Estimates, from a fitted model

For each compound: ML-estimated band gap [electronvolts]; ML-estimated thermal conductivity [W m⁻¹ K⁻¹]; ML-estimated heat of formation [eV/atom]; ML-estimated highest optical mode frequency [cm⁻¹]; ML-estimated dielectric constant
Ca₃.₂Sm₀.₈Bi₃ = 0.25 1.1 -1.0 195 21.4
Hg1 I4 Zn2 = 3.3 0.53 -0.65 205 7.7
In₀.₃As₀.₇ = 0.72 2.0 -0.15 256 23.6
LiAlS₂ (lithium aluminum disulfide) = 4.8 10 -1.5 466 6.7
As3 Cu6 F11 O11 W2 = 2.3 1.0 -1.7 992 8.5
Bi2 Fe1 I1 O4 = 1.7 1.5 -1.3 590 24.0
Cd₂.₅₅Mg₀.₄₅P₂ = 0.9 2.1 -0.31 300 23.2
Bi3ClS4 = 1.3 0.77 -0.48 299 63
K1 P2 S7 Tl2 (P2₁/c, No. 14) = 2.6 0.67 -0.59 591 13.6
Cl1 Mg3 Se7 = 2.1 1.2 -0.9 343 10.6
Gd2FeLu0.3Pr0.7O6 = 2.5 2.5 -3.3 673 24.7
LaBi₀.₂₅Sb₄.₇₅O₁₂ = 3.6 3.3 -1.9 803 12.6
Ge1 O3 Rh1 (R-3, No. 148) = 2.1 13 -1.4 739 10.9
AlSb0.2As0.8 = 1.8 21 -0.51 380 10.8
Li1 S10 Te4 Tm1 = 1.5 0.9 -0.48 461 18.2
Li1 Mn1 Sb1 = 0.8 4.8 -0.43 294 17.0
Tl₂Hg₂.₂Cd₀.₈S₄ = 2.0 0.44 -0.35 343 26.0
Ag1 Nb1 O4 Rb2 = 3.5 1.0 -2.0 832 8.2
BaAg₂Si₀.₂₉Sn₀.₇₁Se₄ = 1.5 0.40 -0.8 355 12.6
Hg₀.₉₂Ca₀.₀₈O = 2.2 1.4 -0.70 614 11.8
Ag3 Nb1 Se4 = 2.0 1.0 -0.45 289 5.9
Ba2 Fe1 O6 Sb1 = 2.1 4.8 -2.4 721 20.1
Lu₀.₈NaS₂Yb₀.₂ = 3.1 2.5 -2.1 288 12.2
Hg3 O4 Rb2 = 2.6 1.2 -0.9 626 9.2
Cu2 Se6 W3 = 0.74 2.1 -0.44 272 13.2
TbPS = 1.3 3.3 -1.8 375 18.5
Cs1 Dy1 Ge1 S4 = 3.2 1.1 -1.5 426 10.4
Ga5 Ge1 Sr4 Te12 = 1.0 0.64 -0.9 256 13.4
Rb2Ta2CdSe11 = 1.6 0.62 -0.76 296 11.7
As2 Cu1 Mg2 O8 = 3.2 4.1 -2.0 940 7.4
Ba1 Ge1 In2 Se6 = 2.1 0.54 -0.9 285 13.9
GeS₀.₂₅Se₀.₇₅ = 1.3 1.4 -0.30 281 21.6